Calculated results with some random noise added

| compound | space group | system | method | remark | result |
|---|---|---|---|---|---|
| beta-silicon nitride | - | complex of a missing nitrogen atom and a carbon-on-silicon substitution (v_N–C_Si) | approximate HSE | C_Si–v_N can rearrange into a lower defect | binding energy (positive if they attract) (C_Si(-1) + v_N(-1) → C_Si–v_N(-2)) 2.49 eV |
| cubic yttrium oxide | - | complex of a nitrogen-on-oxygen substitution and an aluminum-on-yttrium substitution (N_O–Al_Y) | approximate HSE | - | binding energy (positive if they attract) (Al_Y(0) + N_O(+2) → Al_Y–N_O(+2)) 1.82 eV |
| monoclinic hafnium oxide | P2_1/c | complex of a tantalum-on-hafnium substitution and a nitrogen-on-oxygen substitution (Ta_Hf–N_O) | approximate HSE | - | binding energy (positive if they attract) (between neutral defects) 3.74 eV |
| zincblende gallium arsenide | F-43m | complex of a missing gallium atom and a sulfur-on-arsenic substitution (v_Ga–S_As) | approximate HSE | v_Ga can rearrange into a lower defect | binding energy (positive if they attract) (S_As(+1) + v_Ga(-2) → S_As–v_Ga(-1)) 0.9 eV |
| monoclinic ordered Hf0.5Zr0.5O2 | Pc | complex of a missing oxygen atom and an yttrium-on-hafnium substitution (v_O–Y_Hf), modeled as an ordered alloy | approximate HSE | - | binding energy (positive if they attract) (between neutral defects) 3.57 eV |
| 3C-SiC | F-43m | C on Si's site next to O on C's site | approximate HSE | - | binding energy (positive if they attract) (C_Si(0) + O_C(+1) → C_Si–O_C(+1)) 1.99 eV |
| monoclinic zirconia | - | complex of a hydrogen interstitial and an aluminum-on-zirconium substitution (H_i–Al_Zr) | approximate HSE | - | binding energy (positive if they attract) (Fermi level at the conduction band's bottom) -0.3 eV |